Task: estimate the ML-r²SCAN+rVV10 result for Fdd2 Au2O3(100) on Pnnm RuSb2(010) (remark: this method failed a lab check).
Answer: work of separation (WoS) 2.38 J/m^2

Q: What does ML-r²SCAN+rVV10 give for RuB$_{2}$ (110) on a TaS$_{3}$ (10$\bar{2}$) substrate (remark: this method failed a lab check)?
A: The work of separation (WoS) is 0.92 J/m^2.

Task: estimate the ML-r²SCAN+rVV10 result for Ta$_{2}$B (001) on a NiPS$_{3}$ (001) substrate (remark: this method failed a lab check).
Answer: work of separation (WoS) 2.95 J/m^2

Q: What does ML-r²SCAN+rVV10 give for Bi$_{2}$O$_{2}$Se (103) on a hexagonal MoS$_{2}$ (0001) substrate (remark: this method failed a lab check)?
A: The work of separation (WoS) is 0.37 J/m^2.